Rough figures, taken from calculations and perturbed at random

approximate HSE06 gives a magnesium atom occupying a hafnium lattice site complexed with a tantalum atom occupying a hafnium lattice site in HfZrO4 (#7) (an ordered alloy) (remark: some electrons of Mg_Hf–Ta_Hf(-5) may be the host's own; Mg_Hf–Ta_Hf(-5) may not be converged; some electrons of Ta_Hf(-4) may be the host's own) a binding energy (positive if they attract) (Fermi level at the conduction band's bottom) of -1.03 eV.
approximate r2SCAN predicts that He_i migration in tetragonal SnO (net charge 0) has a migration barrier (within the (0 0 1) plane) of 0.54 eV.
approximate HSE06 predicts that a silicon atom occupying a gallium lattice site complexed with a gallium vacancy in α-GaN has a transition level above valence band (0/-1) of 1.79 eV.
approximate HSE06 gives Au_i migration in zinc-blende CdTe (singly positive) a migration barrier (in all three dimensions) of 0.47 eV.